Estimates, from a fitted model

# ML-estimated Debye temperature [K]; ML-estimated volume per atom [Å³]; ML-estimated rigidity modulus [GPa]; ML-estimated Young's modulus [GPa]
F<sub>2</sub>GeC: 213 15.9 8 19.8
Mg<sub>2</sub>CuSi: 458 17.0 48 119
orthorhombic SrInP (Pnma): 260 28 29 69
GdIr<sub>3</sub>: 201 17.3 63 175
MnCo<sub>2</sub>O<sub>3</sub>: 472 10.2 59 155
YbTlNi4: 258 14.4 48 130
DyMoC2: 494 12.9 110 285
Pd0.1Rh0.9: 440 13.9 130 321
SiH<sub>10</sub>Ru<sub>5</sub>: 476 7.4 62 163
CuFeGa: 324 12.8 50 138
La<sub>3</sub>Pt<sub>20</sub>As<sub>6</sub>: 214 17.3 52 143
LaCu4Sb3: 261 19.9 34 91
hexagonal Zr<sub>0.49</sub>Ta<sub>0.51</sub> (P6<sub>3</sub>/mmc): 171 21 30 80
ZrNbMo: 292 18.9 46 129
Ce<sub>4</sub>Y<sub>3</sub>O<sub>4</sub>: 264 22 36 90
BaTaGe: 184 27 26 64
P<sub>13</sub>O<sub>34</sub>: 451 12.4 28 67
BaRu<sub>2</sub>Mg<sub>2</sub>: 209 22 26 67
Ti<sub>3</sub>Rh: 254 15.7 20 56
Pd<sub>17</sub>S<sub>15</sub>: 296 16.9 39 103
SrCo4As12: 374 17.4 74 178
Eu3MnGa12: 273 20 40 97
BaRu2Sc2: 213 24 25 65
Pr<sub>3</sub>Sn<sub>13</sub>Co<sub>4</sub>: 266 22 43 112
ZrCr<sub>2</sub>Ge<sub>2</sub>: 393 15.6 66 167
Pr<sub>0.98</sub>Bi<sub>0.81</sub>S<sub>1.21</sub>: 215 26 30 78
Nb<sub>0.8</sub>CoSb<sub>0.9</sub>P<sub>0.1</sub>: 385 17.4 77 201
SrCa3Yb2O7: 434 14.3 63 163
CsZrON: 261 19.8 30 81
cubic Zr<sub>0.4</sub>Nb<sub>0.6</sub>C (Fm-3m): 753 11.7 200 474
BaMgSb: 215 33 23 56
monoclinic Y<sub>1.4</sub>Gd<sub>0.6</sub>Na<sub>0.3</sub>O<sub>2.92</sub> (C2/m): 437 14.0 66 166